ML-r2SCAN+rVV10 and r2SCAN gives Sr4TeSe2S in I-42m a largest harvesting figure of 0.35 GPa. ML-DFT-r2SCAN predicts that Pr3Si2O7F3 in P21 has a largest harvesting figure of 2.55 GPa. ML-DFT-r2SCAN gives Tl3SiP12 in P-62c a largest harvesting figure of 0.38 GPa. ML-r2SCAN+U and HSE06 predicts that TaGaTcSe3O3 in Pm has a largest harvesting figure of 1.04 GPa. ML-r2SCAN+U and HSE06 gives LiAlSb2O7 in P21 a largest harvesting figure of 1.51 GPa. ML-DFT-r2SCAN gives Li5Tb4Si4O16F in I-4 a largest harvesting figure of 0.90 GPa. ML-DFT-r2SCAN gives pseudo-orthorhombic CaAl2Si2O8 a largest harvesting figure of 1.37 GPa. ML-DFT-r2SCAN predicts that MgInAlSiS6 in P31 has a largest harvesting figure of 0.80 GPa. ML-DFT-r2SCAN gives BaZnS2 in I-42d a largest harvesting figure of 6.30 GPa. ML-DFT-r2SCAN gives Zn2Si2As3P in C2 a largest harvesting figure of 0.19 GPa. ML-DFT-r2SCAN gives BaAg2SnTe4 in I222 a largest harvesting figure of 0.20 GPa. ML-DFT-r2SCAN gives Cs3VO(GeO3)(O2)2 in Cm a largest harvesting figure of 1.38 GPa. ML-r2SCAN+rVV10 and r2SCAN gives Na3Zn3Si2Ge2As7 in P-62m a largest harvesting figure of 0.27 GPa. ML-DFT-r2SCAN gives Na4MgSi2Se3S3 in C2 a largest harvesting figure of 0.10 GPa. ML-DFT-r2SCAN predicts that ordered Ba2Si0.5Ge0.5B2O7 in C2 has a largest harvesting figure of 1.38 GPa. ML-DFT-r2SCAN gives Nd3CuCdS7 in P21 a largest harvesting figure of 2.68 GPa. ML-r2SCAN+rVV10 and r2SCAN gives C2H6RbN4O4P in Fdd2 a largest harvesting figure of 0.31 GPa. ML-DFT-r2SCAN predicts that okayamalite (Ca2SiB2O7) has a largest harvesting figure of 0.64 GPa. ML-r2SCAN+rVV10 and r2SCAN gives BaCs2SnS4 in I222 a largest harvesting figure of 0.97 GPa. ML-DFT-r2SCAN predicts that Ag3Ge5P6 in I-43m has a largest harvesting figure of 0.13 GPa. ML-r2SCAN+rVV10 and r2SCAN predicts that ZnCdS2 in Pmn21 has a largest harvesting figure of 1.45 GPa. ML-r2SCAN+rVV10 and r2SCAN predicts that ordered Cd0.75Hg0.25Te in P-43m has a largest harvesting figure of 0.08 GPa. ML-r2SCAN and HSE06 gives SrMgH4 in Cmc21 a largest harvesting figure of 6.20 GPa. ML-DFT-r2SCAN gives Na4SnSe4 in P-421c a largest harvesting figure of 0.72 GPa.